Approximate values: calculated results with some random noise added.

The binding energy (positive if they attract) (O_N(+1) + H_i(+1) → O_N–H_i(+2)) for O on N's site next to interstitial H in BN (F-43m), according to approximate r2SCAN meta-GGA, is -0.77 eV.
Approximate HSE06 hybrid DFT puts the binding energy (positive if they attract) (Fermi level at the valence band's top) for Mg on B's site next to Mg on B's site in BN (F-43m) at 0.3 eV.
With the approximate r2SCAN meta-GGA functional, the vacancy formation energy for vacancy-assisted diffusion of substitutional Zr on Al sites in fcc aluminum (No. 225) works out to 0.53 eV.
We report the approximate r2SCAN+rVV10 with HSE06 band edges conduction offset (film less substrate) for tin diselenide (0001) [P-3m1] grown on CsHgF3(100) [Pm-3m] as -1.68 eV.
Result for N migration by the vacancy mechanism in Al2O3 (C2/m, θ-phase, on O's site, paired with a vacancy of O, charge +1), approximate r2SCAN meta-GGA level, upper bound on the migration barrier (in all three dimensions): 3.50 eV.
If approximate r2SCAN meta-GGA is used for Ge on (001)-oriented Si0.25Ge0.75 with In occupying Ge or Si lattice sites at the interface (1.59 × 10¹⁴ atoms per square centimeter) (remark: the alloy is an ordered stand-in), the resulting segregation energy (from the interior of Ge) is about 0.1 eV.
Turning to a bilayer with antimonene on top of tin monosulfide (remark: this method failed a lab check: barrier for holes), the approximate r2SCAN+rVV10 with HSE06 band edges hole barrier from the lower sheet into the upper amounts to about -0.35 eV.
According to approximate r2SCAN meta-GGA, the transition level above valence band (-2/-3) for Lu on Hf's site next to Si on Hf's site in monoclinic HfO2 (P21/c) (remark: some electrons of Lu_Hf–Si_Hf(-2) may be the host's own; some electrons of Lu_Hf–Si_Hf(-3) may be the host's own) equals 4.4 eV.
The transition level below conduction band (0/-2) obtained with approximate HSE06 hybrid DFT for a defect pair of a Mg atom occupying an Al lattice site and a Ge atom occupying an Al lattice site in alpha-alumina is 2.0 eV.
